Machine-learning estimates (not first-principles results):

Cs2CaPuO6 (Fm-3m); ML-r²SCAN shifted to the HSE06 gap; direct optical absorption onset E_onset at 10 μm⁻¹ 3.08 eV
Ti3SiC2 on GaN(10-10); ML-r²SCAN with HSE06 band edges (remark: this method failed a lab check); Schottky barrier to the valence band 2.46 eV
In0.3125Ga0.6875Sb/In0.875Ga0.125P on InP(110); ML-HSE06+SOC; estimated energy gap of In0.3125Ga0.6875Sb 0.298 eV
a-(SnO2)0.601(Al2O3)0.203(In2O3)0.196; ML-r²SCAN+rVV10 (remark: a learned potential made the glass); mean bond length ⟨d⟩ 2.030 angstrom
Ba2AgSb (Fm-3m), substitutional tellurium on the antimony site; ML-HSE06 (remark: further charges may be stable); E_c − ε(0/+1) 0.00 eV
Si2Te3 (C2), at 300 K; ML-r2SCAN; lattice thermal conductivity of a polycrystal with 100 nm grains 0.70 W/m·K
Sr2YBiSe5 (I2_12_12_1); ML-r2SCAN; vibrational Helmholtz free energy at 200 K -12.4 meV per atom
Sr2CoTaO6 (Fm-3m), hydrogen interstitial, in the growth that favours it most; ML-r²SCAN with HSE06 band edges (remark: further charges may be stable); formation energy at the VBM for charge state 0 2.05 eV